According to ML-r²SCAN+rVV10, SiS2 (100) (Ibam) on a SrCaSi (001) (Pnma) substrate has a shortest interfacial contact distance of 2.91 Å.
At the ML-r²SCAN+rVV10 level, CoAl (110) (Pm-3m) on a Gd2O3 (110) (Ia-3) substrate shows a shortest interfacial contact distance of 1.84 Å.